1. orthorhombic Si2ON2 [Cmc2_1, #36], point defect C(N): an ML model of the study of a defect (r2SCAN, against HSE06's band edges) (remark: further charges may be stable) E_f(defect) at E_F = (E_V + E_C)/2 for the most favorable chemical potentials 1.46 eV